Machine-learning estimates, not calculations

Task: estimate the ML-estimated r2SCAN+rVV10 result for the Pnma Ru<sub>2</sub>Si (001)/I4/mcm Zr<sub>2</sub>Si (101) interface.
Answer: work of separation 4.3 J/m²

Q: What does ML-estimated r2SCAN+rVV10 give for the P6<sub>3</sub>/mmc CaIn<sub>2</sub>P<sub>2</sub> (10-10)/R-3m RbTbS<sub>2</sub> (10-14) interface?
A: The work of separation is 0.6 J/m².